At the ML-r2SCAN level, LiTi4W2N8 in P2/m shows a reflectance (633 nm) of 36 %.